Surrogate-model predictions

## low quartz (SiO2), interstitial Na atom and an extra Li atom between lattice sites side by side
surrogate HSE06 results
binding energy (positive if they attract) (Li_i(-1) + Na_i(+1) → Li_i–Na_i(0)): 2.18 eV

## A-La2O3, nearest-neighbour pair of substitutional O on the La site and a single Li atom replacing La
surrogate HSE06 results
binding energy (positive if they attract) (Li_La(0) + O_La(+2) → Li_La–O_La(+2)): 1.02 eV